Estimated by a model fitted to DFT

Within estimated r2SCAN+rVV10, the Co2FeAl(110) [Fm-3m]/LuPd(110) [Pm-3m] interface is found to have a separation work of 3.2 J/m².
I4/mmm Pa(110) on P63mc AlN(11-20) was studied in estimated r2SCAN+rVV10 (remark: this method failed a lab check: work of separation), where its separation work equals 3.1 J/m².
Within estimated r2SCAN+rVV10, the TaO2(100) [P42/mnm]/Pd2Si(11-21) [P-62m] interface is found to have a separation work of 1.3 J/m².
Within estimated r2SCAN+rVV10, the PdCu3(100) [Pm-3m]/FeAl3Si2(001) [Pbcn] interface is found to have a separation work of 3.8 J/m².
Within estimated r2SCAN+rVV10, TiB(101) covered by La(111) (remark: this method has passed no lab check, and failed one on pairs that react) is found to have an ideal work of separation (W_sep) of 2.9 J/m².
Within estimated r2SCAN+rVV10, the ZnTe(110) [F-43m]/Mg3Sb2(10-11) [P-3m1] interface is found to have a separation work of 0.3 J/m².
P6/mmm LaCu2(0001) on P-3m1 Sc2C(10-10) was studied in estimated r2SCAN+rVV10, where its separation work equals 2.6 J/m².
Within estimated r2SCAN+rVV10, the HfSi2(001) [Cmcm]/LaMg2(110) [Fd-3m] interface is found to have a separation work of 2.3 J/m².
Within estimated r2SCAN+rVV10, the HfTe3(001) [P21/m]/Sb(0001) [R-3m] interface is found to have a separation work of 0.4 J/m².
the Nb3Te(111) [Pm-3n]/FeNi3(111) [Pm-3m] interface was studied in estimated r2SCAN+rVV10, where its separation work equals 3.6 J/m².
Fd-3m TiW(111) [bcc (111)] on P4/mmm FePt(001) was studied in estimated r2SCAN+rVV10, where its separation work equals 5.3 J/m².
the Fe(110) [Im-3m]/PdCu3(110) [Pm-3m] interface was studied in estimated r2SCAN+rVV10, where its separation work equals 3.4 J/m².
the Ta3B2(110) [P4/mbm]/FeAl3Si2(110) [Pbcn] interface was studied in estimated r2SCAN+rVV10, where its separation work equals 4 J/m².
the Ta2GaC(0001) [P63/mmc]/LaAlO3(0001) [R-3c] interface was studied in estimated r2SCAN+rVV10 (remark: this method failed a lab check: work of separation), where its separation work equals 1.3 J/m².
the ZrRh3(110) [Pm-3m]/CuAlSe2(101) [I-42d] interface was studied in estimated r2SCAN+rVV10 (remark: this method failed a lab check: work of separation), where its separation work equals 2.4 J/m².
the TiAl3(001) [I4/mmm]/PrPt2(100) [Fd-3m] interface was studied in estimated r2SCAN+rVV10, where its separation work equals 3.8 J/m².
Within estimated r2SCAN+rVV10, MgF2(100) covered by Mo(110) (remark: this method failed a lab check: a work of adhesion's change between two substrates) is found to have an ideal work of separation (W_sep) of 0.6 J/m².
I4/mmm Pt2Si(100) on Ia-3 La2O3(110) was studied in estimated r2SCAN+rVV10 (remark: this method failed a lab check: work of separation), where its separation work equals 1.4 J/m².
the VNi3(001) [I4/mmm]/HfH2(112) [I4/mmm] interface was studied in estimated r2SCAN+rVV10, where its separation work equals 3.4 J/m².
Within estimated r2SCAN+rVV10, Fm-3m Cs2GeF6(111) on P63mc AlN(0001)A is found to have a separation work of 1.1 J/m².
Within estimated r2SCAN+rVV10, Pm-3m TiIr3(100) on P-43m Cu3TaS4(100) (remark: this method failed a lab check: work of separation) is found to have a separation work of 2.1 J/m².
Within estimated r2SCAN+rVV10, the SmRh(111) [Pm-3m]/MgPd(110) [Pm-3m] interface is found to have a separation work of 2.5 J/m².
Within estimated r2SCAN+rVV10, the ErSb(100) [Fm-3m]/Ti3InN(100) [Pm-3m] interface is found to have a separation work of 2.7 J/m².
Within estimated r2SCAN+rVV10, the PdGe(011) [Pnma]/MoP(10-10) [P-6m2] interface is found to have a separation work of 1.7 J/m².